# Properties predicted by machine learning for materials that may not exist (not simulated directly)

FrNbB2O6 (Pmn21)
functional: ML-r2SCAN
hole mass: 2.9 m0

triclinic RbYGe2O6 (No. 2)
functional: ML-r2SCAN
hole mass: 7 m0

rhombohedral MgHfF6 (No. 148)
functional: ML-r2SCAN+U
hole mass: 9 m0

tetragonal Cs3GdF6 (No. 87)
functional: ML-r2SCAN
hole mass: 14 m0